Estimates from a network trained on simulations (not first-principles results):

an ML model of a dielectric-dependent hybrid + spin-orbit coupling run on junction between CaTiO3 and CaHfO3 (substrate: SrTiO3(001)) (remark: this method failed a lab check) finished: conduction band offset of CaHfO3 with respect to CaTiO3 = 2.47 eV
an ML model of a dielectric-dependent hybrid + spin-orbit coupling run on junction between KNbO3 and La0.5Bi0.5In0.5Y0.5O3 (substrate: KTaO3(001)) (remark: this method failed a lab check) finished: conduction band offset of La0.5Bi0.5In0.5Y0.5O3 with respect to KNbO3 = 2.00 eV
an ML model of a dielectric-dependent hybrid + spin-orbit coupling run on junction between Ca0.5Pb0.5Zr0.75Ti0.25O3 and Ba0.5Pb0.5TiO3 (substrate: SrTiO3(001)) (remark: this method failed a lab check) finished: conduction band offset of Ba0.5Pb0.5TiO3 with respect to Ca0.5Pb0.5Zr0.75Ti0.25O3 = -1.08 eV
an ML model of a dielectric-dependent hybrid + spin-orbit coupling run on junction between NaNbO3 and LaScO3 (substrate: BiAl0.5Lu0.5O3(001)) (remark: this method failed a lab check) finished: conduction band offset of LaScO3 with respect to NaNbO3 = 2.94 eV
an ML model of a dielectric-dependent hybrid + spin-orbit coupling run on Ba0.5Pb0.5TiO3/Ba0.5Sr0.5ZrO3 on KTaO3(001) (remark: this method failed a lab check) finished: conduction band offset of Ba0.5Sr0.5ZrO3 with respect to Ba0.5Pb0.5TiO3 = 1.70 eV
an ML model of a dielectric-dependent hybrid + spin-orbit coupling run on junction between Sr0.5Pb0.5Zr0.25Sn0.75O3 and Sr0.5Pb0.5ZrO3 (substrate: SrTiO3(001)) (remark: this method failed a lab check) finished: conduction band offset of Sr0.5Pb0.5ZrO3 with respect to Sr0.5Pb0.5Zr0.25Sn0.75O3 = 0.15 eV
an ML model of a dielectric-dependent hybrid + spin-orbit coupling run on junction between PbSnO3 and PbTiO3 (substrate: BaSn0.5Ti0.5O3(001)) (remark: this method failed a lab check) finished: conduction band offset of PbTiO3 with respect to PbSnO3 = -0.15 eV
an ML model of a dielectric-dependent hybrid + spin-orbit coupling run on junction between LaAl0.75Sc0.25O3 and Ba0.5Sr0.5TiO3 (substrate: BaSn0.5Ge0.5O3(001)) (remark: this method failed a lab check) finished: conduction band offset of Ba0.5Sr0.5TiO3 with respect to LaAl0.75Sc0.25O3 = -2.40 eV
an ML model of a dielectric-dependent hybrid + spin-orbit coupling run on junction between Sr0.5Pb0.5TiO3 and BaTiO3 (substrate: Sr0.5Pb0.5TiO3(001)) (remark: this method failed a lab check) finished: conduction band offset of BaTiO3 with respect to Sr0.5Pb0.5TiO3 = -0.15 eV
an ML model of a dielectric-dependent hybrid + spin-orbit coupling run on junction between β-Ga2O3 and β-Al0.75In0.5Ga0.75O3 (substrate: β-Al0.25Ga1.75O3(001)) (remark: this method failed a lab check) finished: conduction band offset of β-Al0.75In0.5Ga0.75O3 with respect to β-Ga2O3 = 0.03 eV
an ML model of a dielectric-dependent hybrid + spin-orbit coupling run on junction between PbZr0.75Ti0.25O3 and Sr0.5Pb0.5SnO3 (substrate: SrTiO3(001)) (remark: this method failed a lab check) finished: conduction band offset of Sr0.5Pb0.5SnO3 with respect to PbZr0.75Ti0.25O3 = -0.09 eV
an ML model of a dielectric-dependent hybrid + spin-orbit coupling run on junction between SrHf0.5Ti0.5O3 and LaScO3 (substrate: Ba0.5Sr0.5Hf0.25Sn0.75O3(001)) (remark: this method failed a lab check) finished: conduction band offset of LaScO3 with respect to SrHf0.5Ti0.5O3 = 1.61 eV